A fitted model's guesses for known or invented materials.

Calculations on amorphous Si55Ga24Ta13Y8 oxynitride with 6% N with ML-hybrid DFT (HSE06) (remark: a learned potential made the glass) yield a predicted band gap E_g including band-tail states of 4.7 eV.
Calculations on ordered Cd0.5Mg0.5O (Pnma, orthorhombic) with ML-DFT (r2SCAN) yield an electronic dielectric permittivity ε_el (r2SCAN meta-GGA) of 4.2.
With ML-DFT (r2SCAN), we obtain for lanthanum indium tin nitride (La4InSnN) (Cmcm, orthorhombic) a bulk elastic modulus of 56 GPa.
With ML-r²SCAN+rVV10, we obtain for a dilute Mn solute in C (P63/mmc, hexagonal) a solution energy relative to the elemental solute of 5.0 eV.
Calculations on Sb(Ge) in GeSe (Pnma, orthorhombic) with ML-DD-RSH-CAM (remark: further charges may be stable) yield a transition level ε(1+/0) measured from the VBM of 1.3 eV.
Calculations on the Hf3Sc–a-HfO2 interface, interfacial oxygen 7 nm⁻² with ML-DFT (r2SCAN) (remark: a learned potential made the glass; this method failed a lab check) yield a Φ_m,eff of 3.4 eV.
Calculations on the Pt-Ag compound Pt4Ag5 (I4/mmm, tetragonal) with ML-r²SCAN, quasi-harmonic to first order yield a direction-averaged linear expansion coefficient α_L(300 K) computed with the r2SCAN functional of 13 ×10⁻⁶ K⁻¹.
With ML-hybrid DFT (HSE06), we obtain for C24H26Cl4O6Se2 (P-1, triclinic) a predicted energy band gap of 3.4 eV.